{"compound": "In2TaO5", "space_group": "C2/c", "system": "at 300 K", "method": "ML-DFT-r2SCAN", "lattice thermal conductivity κ_pure of isotopically pure material [W/(m·K)]": 2.41}